Sc9W4O26 (C2/m); ML-r2SCAN+U; predicted bandgap: 0.00 eV
non-crystalline Ge33As9Sb21Se37; ML-r2SCAN+D3 (remark: a learned potential made the glass); E_form: -0.04 eV per atom
Mn5Pd10Ni4Sb (R-3m), (01-12) surface; ML-r2SCAN meta-GGA; work function Φ: 4.51 eV
Th2SnNbON5 (Pc), (010) surface; ML-r2SCAN meta-GGA; VBM depth below vacuum: 4.99 eV
B1 LiF (100) on top of cubic InP (100); ML-r2SCAN+rVV10 with HSE06 band edges; VBO (film relative to the substrate): -5.27 eV
Au (111)/X2 oxyorthosilicate-structured Y2SiO5 (−111) interface; ML-r2SCAN+rVV10 (remark: this method failed a lab check); W_sep: 0.81 J/m2
PtSi on AlP (110); ML-r2SCAN meta-GGA; energy per unit interface area: 0.80 J/m2
a-Fe71Co12Mo9B8; ML-r2SCAN meta-GGA (remark: a learned potential made the glass); E_form: 0.14 eV per atom
hexagonal Se (P63/mmc), dilute-limit Co incorporation; ML-r2SCAN+rVV10; E_sol relative to the pure solute element: -0.32 eV
triclinic Au7Pb8Ag7GaInO16 (P-1); ML-r2SCAN meta-GGA; hole effective mass: 1.59 m_e
tetragonal GaTc8Ti3 (P4/mmm), (102) face; ML-r2SCAN meta-GGA; work function Φ: 4.46 eV
trigonal Mg2LaN2 (P-3m1), (0001) face; ML-r2SCAN meta-GGA; surface formation energy: 0.81 J/m2
rhombohedral RhInS3 (R3m), (01-18) face, from the bulk band edges; ML-r2SCAN meta-GGA; VBM depth below vacuum: 5.74 eV
tetragonal Sn (I41/amd), dilute-limit Y incorporation; ML-r2SCAN meta-GGA; E_sol relative to the pure solute element: -1.18 eV
triclinic Pt2NiNb2Cs2O11 (P-1); ML-PBEsol+U (remark: without LO-TO splitting); ω_max(Γ): 806 cm⁻¹
tetragonal AgPd4Mg3 (I4/mmm); ML-r2SCAN meta-GGA; free-carrier plasma frequency: 6.12 eV
amorphous Ti51Sn31Hf11Al7 oxide; ML-r2SCAN+rVV10 (remark: a learned potential made the glass); modulus of elasticity in tension: 129 GPa
trigonal AlAgCaF6 (P-31c); ML-r2SCAN+U; E_form: -3.39 eV per atom
Pm-3m HoHg(110) on C2/m Zn2V2O7(021); ML-r2SCAN+rVV10 (remark: this method failed a lab check); W_sep: 2.80 J/m2
NiTe (R-3m), (0001) surface; ML-r2SCAN meta-GGA; adsorption energy E_ads of N at the r2SCAN level: 2.41 eV
In0.0625Al0.875Ga0.0625As/GaAs on InP(001); ML-HSE06+SOC (remark: this method failed a lab check); CBO (second layer relative to the first layer): -0.44 eV
amorphous As23Sb21Si15Te32Se9; ML-r2SCAN+D3 (remark: a learned potential made the glass); E_form: 0.02 eV per atom
triclinic Ru9Zr6Se3O35 (P1); ML-r2SCAN meta-GGA; E_form: -1.91 eV per atom
stack of two CoPtTe4 monolayers; ML-r2SCAN+rVV10 (remark: this method failed a lab check); work of separation W_sep: 0.720 J/m2